Estimates, from a fitted model

# ML-estimated Debye temperature [kelvins]; ML-estimated enthalpy of formation ΔH_f [eV per atom]; ML-estimated bulk modulus [gigapascals]; ML-estimated volume per atom [Å³]; ML-estimated hardness [HV]
AsCo₇N₂: 400 -0.08 210 10.35 703
As₃Se: 224 -0.05 35 23.1 158
NbSe2Ge: 253 -0.8 67 21.0 259
VTe₄: 156 -0.23 37 28.2 149
V₇Ru₃B₈: 735 -0.70 270 9.78 1915
Pt₀.₁₂Re₀.₈₈: 403 -0.15 360 14.66 819
Sr2BeSb2: 237 -0.8 42 30.0 293
PrCoSi₂: 412 -0.72 120 17.30 679
CuRh₂Se₃.₆Te₀.₄: 194 -0.44 90 19.35 322
SmGeAu₂: 170 -0.70 100 20.0 264
Sr₂Mn₂CdAs₂O₂: 244 -1.6 62 18.90 414
Pt₅FeP: 246 -0.34 230 14.63 384
InCoTe2 (F-43m): 182 -0.28 41 25.3 197
SrAsGe₃: 261 -0.44 56 23.1 377
Ta₂₀.₄Fe₄.₅₆Si₃.₉Ru₁.₁₄: 335 -0.31 240 15.99 1413
NiAsS3 (C2/m): 245 -0.33 34 18.82 261
Pb₁.₈₄Bi₀.₁₆Pd: 158 -0.26 76 23.5 257
PrInTe: 195 -1.2 54 29.4 240
Er₃Pt₄: 223 -1.2 140 19.68 506
LuAu₀.₉₄Ni₀.₀₆Cu₄: 265 -0.31 140 14.47 620
Cr0.81Ru0.19: 505 0.06 210 12.48 557
CsCuI₃: 107 -0.9 13 39.7 79
CoAsTe: 390 -0.31 120 18.08 855
HfPd₂Au: 256 -0.78 180 16.25 358
Pt₂CuZn: 292 -0.39 200 13.82 361
TeRhSi: 384 -0.53 130 18.75 816
LiV₂As₂: 300 -0.60 68 15.91 475
Ba₃In₂As₄: 208 -1.0 39 31.3 278
Sr2ZnO2Br2: 268 -2.5 50 20.1 252
Be₂Cu₂Ni(SeO)₂: 284 -1.1 90 12.63 472
AlGdPd₂: 225 -0.9 100 18.56 371
tetragonal Ni₅Te₂As (No. 140): 265 -0.27 80 15.57 353